- ZnAl<sub>2</sub>SiO<sub>6</sub> (C2/c, monoclinic): ML-r2SCAN band gap E<sub>g</sub> neglecting spin-orbit coupling (r2SCAN) 4.35 eV
- Sb10H28Cl4P4Si (P-1): ML-r2SCAN band gap E<sub>g</sub> neglecting spin-orbit coupling (r2SCAN) 2.69 eV
- MgNbAl<sub>2</sub>PO<sub>9</sub> (C2, monoclinic): ML-r2SCAN band gap E<sub>g</sub> neglecting spin-orbit coupling (r2SCAN) 3.67 eV
- Fr<sub>3</sub>Bi<sub>3</sub>OsPb<sub>3</sub>Se<sub>2</sub> (P-1, triclinic): ML-r2SCAN band gap E<sub>g</sub> neglecting spin-orbit coupling (r2SCAN) 0.71 eV
- RbCu<sub>2</sub>Ni<sub>2</sub>WAuO<sub>8</sub> (P-1, triclinic): ML-r2SCAN band gap E<sub>g</sub> neglecting spin-orbit coupling (r2SCAN) 1.27 eV
- Cs<sub>2</sub>CeY<sub>2</sub>Se<sub>6</sub> (C2/m, monoclinic): ML-r2SCAN band gap E<sub>g</sub> neglecting spin-orbit coupling (r2SCAN) 1.19 eV
- Tl<sub>4</sub>SeBr<sub>2</sub> (I-42d, tetragonal): ML-r2SCAN band gap E<sub>g</sub> neglecting spin-orbit coupling (r2SCAN) 1.60 eV
- Ag<sub>2</sub>BaSnTe<sub>3</sub>S (Cm, monoclinic): ML-r2SCAN band gap E<sub>g</sub> neglecting spin-orbit coupling (r2SCAN) 0.47 eV
- KPdF<sub>5</sub> (Imma, orthorhombic): ML-r2SCAN band gap E<sub>g</sub> neglecting spin-orbit coupling (r2SCAN) 1.12 eV
- CaB2C2 (Cmce): ML-r2SCAN band gap E<sub>g</sub> neglecting spin-orbit coupling (r2SCAN) 0.70 eV
- AgSbF<sub>7</sub> (Pnma, orthorhombic): ML-r2SCAN band gap E<sub>g</sub> neglecting spin-orbit coupling (r2SCAN) 1.29 eV
- C<sub>13</sub>H<sub>20</sub>BNO<sub>2</sub> (P-1, triclinic): ML-r2SCAN band gap E<sub>g</sub> neglecting spin-orbit coupling (r2SCAN) 3.98 eV
- Hg<sub>4</sub>SiTe<sub>6</sub> (P2<sub>1</sub>3, cubic): ML-r2SCAN band gap E<sub>g</sub> neglecting spin-orbit coupling (r2SCAN) 0.57 eV
- Ca3PI3 (I4132): ML-r2SCAN band gap E<sub>g</sub> neglecting spin-orbit coupling (r2SCAN) 2.47 eV
- C<sub>7</sub>H<sub>4</sub>Cu<sub>2</sub>B<sub>6</sub> (P2<sub>1</sub>2<sub>1</sub>2<sub>1</sub>, orthorhombic): ML-r2SCAN band gap E<sub>g</sub> neglecting spin-orbit coupling (r2SCAN) 1.92 eV
- Rb<sub>2</sub>SnTe<sub>3</sub>O<sub>12</sub> (R-3m, rhombohedral): ML-r2SCAN band gap E<sub>g</sub> neglecting spin-orbit coupling (r2SCAN) 1.77 eV
- LaAg2AcS4 (P2/m): ML-r2SCAN band gap E<sub>g</sub> neglecting spin-orbit coupling (r2SCAN) 2.17 eV
- BaCdSe<sub>2</sub> (Cmcm, orthorhombic): ML-r2SCAN band gap E<sub>g</sub> neglecting spin-orbit coupling (r2SCAN) 1.74 eV
- RbKCeCl<sub>6</sub> (P-31c, trigonal): ML-r2SCAN band gap E<sub>g</sub> neglecting spin-orbit coupling (r2SCAN) 1.98 eV
- Y<sub>2</sub>(SO<sub>3</sub>)(SO<sub>4</sub>) (Cm, monoclinic): ML-r2SCAN band gap E<sub>g</sub> neglecting spin-orbit coupling (r2SCAN) 4.38 eV
- Fr<sub>3</sub>LiZn<sub>2</sub>H<sub>8</sub> (P-3m1, trigonal): ML-r2SCAN band gap E<sub>g</sub> neglecting spin-orbit coupling (r2SCAN) 3.99 eV
- Ba<sub>3</sub>GeS<sub>5</sub> (I4/mcm, tetragonal): ML-r2SCAN band gap E<sub>g</sub> neglecting spin-orbit coupling (r2SCAN) 2.16 eV
- KCaAs<sub>3</sub>O<sub>9</sub> (P-6c2, hexagonal): ML-r2SCAN band gap E<sub>g</sub> neglecting spin-orbit coupling (r2SCAN) 3.94 eV
- Cd<sub>3</sub>Al<sub>2</sub>Zr<sub>3</sub>O<sub>12</sub> (Cmme, orthorhombic): ML-r2SCAN band gap E<sub>g</sub> neglecting spin-orbit coupling (r2SCAN) 3.20 eV